monoclinic ThLi3F7 in Cm, No. 8 | ML-DFT (r2SCAN) | electron band mass 8 m_e
cubic AlKCsFrCl6 in Fm-3m, No. 225 | ML-r2SCAN+rVV10 | electron band mass 0.4 m_e
monoclinic NaNdSe2O8 in Cc, No. 9 | ML-DFT (r2SCAN) | electron band mass 0.6 m_e
rhombohedral MoBr2F in R3m, No. 160 | ML-r2SCAN+rVV10 | electron band mass 1.7 m_e
monoclinic Rb4GeP4S12 in C2/c, No. 15 | ML-r2SCAN+rVV10 | electron band mass 2.3 m_e
Li4PdSnO6 in C2 | ML-DFT (r2SCAN) | electron band mass 2.7 m_e
orthorhombic ZnBaCl2F2 in Cmc2_1, No. 36 | ML-DFT (r2SCAN) | electron band mass 0.5 m_e
trigonal Be2CdK3F9 in P-3m1, No. 164 | ML-r2SCAN+U | electron band mass 0.7 m_e
triclinic Ta4Te9Mo4S3I4 in P-1, No. 2 | ML-r2SCAN+rVV10 | electron band mass 1.2 m_e
rhombohedral ZnSnO3 (zinc metastannate) in R-3c, No. 167 | ML-DFT (r2SCAN) | electron band mass 0.22 m_e
monoclinic SnSrSe2 in Cm, No. 8 | ML-r2SCAN+rVV10 | electron band mass 0.21 m_e
cubic UPbFr2O6 in Fm-3m, No. 225 | ML-DFT (r2SCAN) | electron band mass 5 m_e
orthorhombic Ca3TeS2 in Immm, No. 71 | ML-r2SCAN+rVV10 | electron band mass 0.4 m_e
monoclinic Ti4ScCuO10 in C2/m, No. 12 | ML-r2SCAN+U | electron band mass 4 m_e
Ru11ReO47Br in P1 | ML-DFT (r2SCAN) | electron band mass 16 m_e
C10H17Cl3O5S in P21 | ML-r2SCAN+rVV10 | electron band mass 9 m_e
monoclinic ZnMnCa2Si4O12 in P2_1/c, No. 14 | ML-r2SCAN+U | electron band mass 0.5 m_e
tetragonal SnSr3O4 in P4/mmm, No. 123 | ML-DFT (r2SCAN) | electron band mass 0.3 m_e
orthorhombic Tl3CsCl4 in Cmmm, No. 65 | ML-r2SCAN+rVV10 | electron band mass 0.4 m_e
cubic PdAg2Cl2F2 in F23, No. 196 | ML-DFT (r2SCAN) | electron band mass 2.7 m_e
monoclinic Ti3Mn3Se2O16 in Cm, No. 8 | ML-r2SCAN+U | electron band mass 4 m_e
monoclinic PaRb2NaTe4 in P2/m, No. 10 | ML-r2SCAN+rVV10 | electron band mass 9 m_e
Zn3CdPu2O9 in P-3m1 | ML-DFT (r2SCAN) | electron band mass 10 m_e
orthorhombic SnSCNF in Ima2, No. 46 | ML-r2SCAN+rVV10 | electron band mass 1.2 m_e